Machine-learning estimates, not calculations

We ran estimated r²SCAN+rVV10 on a Ni (100)/BaNbO3 (110) junction and found that its interface separation energy is 1.9 J m-2. We ran estimated r²SCAN+rVV10 on a TiRu (100)/AlInP2 (100) [zincblende (110)] junction (remark: this method failed a lab check: work of separation) and found that its interface separation energy is 3.3 J m-2. We ran estimated r²SCAN+rVV10 on a V3B4 (001)/SrNiF6 (11-20) junction (remark: this method failed a lab check: work of separation) and found that its interface separation energy is 4.7 J m-2. We ran estimated r²SCAN+rVV10 on a Ni3Si (110)/Dy (10-10) junction and found that its interface separation energy is 3.9 J m-2. We ran estimated r²SCAN+rVV10 on a HoS (100)/InOF (100) junction (remark: this method failed a lab check: work of separation) and found that its interface separation energy is 2.5 J m-2. When the Nb (110)–SnO2 (101) (rutile type) interface is calculated with estimated r²SCAN+rVV10 (remark: this method failed a lab check: a work of adhesion's change between two substrates), the work of interfacial separation per unit area is 4 J m-2. We ran estimated r²SCAN+rVV10 on a CaSe (100)/AgGaS2 (101) junction and found that its interface separation energy is 0.5 J m-2. When a BaNb4O6 (001)/MoB (001) junction is calculated with estimated r²SCAN+rVV10, the interface separation energy is 1.6 J m-2.